Surrogate-model predictions

Formula	Theory	Remark	Interfacial work of separation [J/m2]
Mg(10-11) [P6_3/mmc] with a NbIr3(100) [Pm-3m] overlayer	ML-r2SCAN+rVV10	-	3.8
PrMg(100) [Pm-3m] with a VIr3(110) [Pm-3m] overlayer	ML-r2SCAN+rVV10	-	4.2
Hf2Ge(211) [I4/mcm] with an YSi(001) [Cmcm] overlayer	ML-r2SCAN+rVV10	-	2.4
Mn2Au(001) [I4/mmm] with a NbRh3(110) [Pm-3m] overlayer	ML-r2SCAN+rVV10	-	4.2
NbAs(103) [I4_1md] with a HoTl(100) [Pm-3m] overlayer	ML-r2SCAN+rVV10	-	2.8
ZnIn2Te4(100) [I-4] with a SrPd2(100) [Fd-3m] overlayer	ML-r2SCAN+rVV10	this method failed a lab check: work of separation	1.9
InSe(0001) [P-6m2] with a TaAs2(10-1) [C2/m] overlayer	ML-r2SCAN+rVV10	this method failed a lab check: work of separation	0.2
P4/mmm CuAu(101) on Cmcm Nb2B3(111)	ML-r2SCAN+rVV10	-	2.8
Pm-3m KHgF3(110) on Fm-3m NaCl(110)	ML-r2SCAN+rVV10	-	0.6
Au(001) on PdCoO2(01−12) (delafossite structure)	ML-r2SCAN+rVV10	this method has passed no lab check, and failed one on pairs that react	1.6
P63/mmc Tc(0001) on R-3c NdAlO3(10-11)	ML-r2SCAN+rVV10	this method failed a lab check: work of separation	1.2
Zn(0001) on PbF2(111) (fluorite structure)	ML-r2SCAN+rVV10	this method failed a lab check: a work of adhesion's change between two substrates	0.4
BAs(110) [F-43m] with a NaHF2(01-12) [R-3m] overlayer	ML-r2SCAN+rVV10	-	0.7
P213 PtAl(100) on I-42d CuBSe2(110)	ML-r2SCAN+rVV10	this method failed a lab check: work of separation	0.8
YOF(01-12) [R-3m] with a Cu2SnTe3(101) [Imm2] overlayer	ML-r2SCAN+rVV10	this method failed a lab check: work of separation	0.5
PtSn2(110) [Fm-3m] with an IrSi(010) [Pnma] overlayer	ML-r2SCAN+rVV10	-	2.3